Machine-learning estimates, not calculations

## body-centered cubic Li(110) covered by tetragonal Ta$_2$Si(112)
ML-r²SCAN+rVV10 results
ideal work of separation: 2.16 J m⁻²